Surrogate-model predictions

## tetragonal PrOI (001) deposited on orthorhombic Sr2In2O5 (100)
surrogate r2SCAN+rVV10 results
work of separation W_sep: 0.8 J/m²

## α-GaGeTe (0001) deposited on cubic Y2O3 (110)
surrogate r2SCAN+rVV10 results
work of separation W_sep: 0.4 J/m²

## fcc Pt (111) deposited on cubic Ag2O (110)
surrogate r2SCAN+rVV10 results
remark: this method failed a lab check: work of separation
work of separation W_sep: 2.2 J/m²

## orthorhombic CaZrO3 (010) deposited on orthorhombic Ba2PdF6 (100)
surrogate r2SCAN+rVV10 results
work of separation W_sep: 1.5 J/m²

## Pnnm In4Se3(010) on R-3m RbLaS2(10-14)
surrogate r2SCAN+rVV10 results
work of separation W_sep: 0.3 J/m²

## trigonal MgBe2N2 (0001) deposited on cubic C (110)
surrogate r2SCAN+rVV10 results
work of separation W_sep: 1.2 J/m²

## Be (0001) on top of N-terminated MoN (11−20)
surrogate r2SCAN+rVV10 results
remark: this method has passed no lab check, and failed one on pairs that react
work of separation W_sep: 2.5 J/m²

## P4/mbm Hf3Ge2(110) on F-43m NbFeSb(110)
surrogate r2SCAN+rVV10 results
remark: this method failed a lab check: work of separation
work of separation W_sep: 3.5 J/m²

## Pmmn TaNi3(100) on P21/m MoTe2(001)
surrogate r2SCAN+rVV10 results
work of separation W_sep: 1.6 J/m²

## cubic LaSe (100) deposited on PbFCl-type BaHCl (001)
surrogate r2SCAN+rVV10 results
remark: this method failed a lab check: work of separation
work of separation W_sep: 0.8 J/m²

## hexagonal Mo2GaC (0001) deposited on trigonal PtSe2 (0001)
surrogate r2SCAN+rVV10 results
work of separation W_sep: 2.3 J/m²

## orthorhombic Cu3Sn (100) deposited on trigonal AlPO4 (0001)
surrogate r2SCAN+rVV10 results
remark: this method failed a lab check: work of separation
work of separation W_sep: 0.9 J/m²